Formula; Symmetry; Method; Vacuum work function [eV]
Fe₆AlGe(110) slab; No. 65; ML-r²SCAN; 4.38
BaY₃Zn₂(101) slab; No. 72; ML-r²SCAN; 2.72
Fe₇Ga(114) slab; No. 139; ML-r²SCAN; 4.77
NiIn₄C₂(101) slab; No. 4; ML-PBEsol; 4.04
Ca₃MgRh(203̄) slab; No. 12; ML-r²SCAN; 2.84
SrY₂In(110) slab; No. 225; ML-r²SCAN; 2.94
CuV₃S₄(100) slab; No. 2; ML-r²SCAN; 4.87
Al₂Sn(100) slab; No. 225; ML-r²SCAN; 4.27